Properties predicted by machine learning (not simulated directly):

crystal, symmetry, functional, ionic permittivity
calcium copper silicate, "Pbcm, no. 57", ML-r²SCAN and HSE06, 2.8
Ca2SiB2O7, "P-421m, no. 113", ML-r²SCAN, 6
Ag3Ni2F7, "I4/mmm, no. 139", ML-r²SCAN+U and HSE06, 12
BaRhMoO6, "P312, no. 149", ML-PBEsol+U, 16
SrAsF7, P-1, ML-r²SCAN, 5
CdY2Te4, "Fd-3m, no. 227", ML-r²SCAN and r²SCAN+rVV10, 6
Ba3CaSnSe5, I4, ML-r²SCAN and r²SCAN+rVV10, 17
Rb2PdBr3F, "Amm2, no. 38", ML-r²SCAN, 2.2
MnAsF4, "I41/amd, no. 141", ML-r²SCAN+U and HSE06, 15
U6Tl8NiPbO24, "P-1, no. 2", ML-r²SCAN, 27
CsNdW2O8, C2/c, ML-r²SCAN, 9
BaGa2F6, "C2/c, no. 15", ML-r²SCAN+U and HSE06, 7
AcAuO3, "Pnma, no. 62", ML-r²SCAN and HSE06, 8
K3CaHoTeAs6P2, "P-1, no. 2", ML-r²SCAN and r²SCAN+rVV10, 3.5
HfNb(PO4)3, R3c, ML-r²SCAN, 7
Sc11Nb3O24, "P1, no. 1", ML-r²SCAN, 27
AgCd2GaTe4, "I-42m, no. 121", ML-r²SCAN and r²SCAN+rVV10, 2.6
Cs2ThCl8, C2/m, ML-r²SCAN and r²SCAN+rVV10, 2.7
ZnCaF6, "R-3, no. 148", ML-r²SCAN+U and HSE06, 5
magnesium difluoride, "P42/mnm, no. 136", ML-r²SCAN, 3.1
NaCu3TiSe4, "P-43m, no. 215", ML-r²SCAN and HSE06, 0.9
Bi3YTe6, "R-3m, no. 166", ML-r²SCAN and r²SCAN+rVV10, 25
Sr3Cr2MoO9, "P63/mmc, no. 194", ML-r²SCAN+U and HSE06, 19
Cs3KRu2O8, "P-3m1, no. 164", ML-r²SCAN, 6
MgZrSiS5, Cc, ML-r²SCAN, 8
Ca2HfZrS6, "P21/c, no. 14", ML-r²SCAN and r²SCAN+rVV10, 26
diarsenic pentoxide, "C2/c, no. 15", ML-r²SCAN, 8
CaHgSe2, "R-3m, no. 166", ML-r²SCAN, 3.7
ZnMnIrO6, P-31c, ML-r²SCAN+U and HSE06, 14
Ba2ZnTeO6, Fm-3m, ML-r²SCAN, 13
SrCuF6, "P-1, no. 2", ML-r²SCAN and HSE06, 6
Rb3Hg2F7, "I4/mmm, no. 139", ML-r²SCAN+U and HSE06, 8